CaAlSi2 (space group R-3c); ML-DFT-r2SCAN; ε2^inter(0.75 eV) 5.04
ScTaFeAu (space group Cm); ML-DFT-r2SCAN; ε2^inter(0.75 eV) 49.9
LaScAu4 (space group P4/mmm); ML-DFT-r2SCAN; ε2^inter(0.75 eV) 22.0
Sn6Pb5 (space group Ibam); ML-DFT-r2SCAN; ε2^inter(0.75 eV) 103